Crystal & Symmetry & Functional & Plasma frequency [eV] \\
\hline
LiFeAs & P4/nmm & ML-r²SCAN & 0.77 \\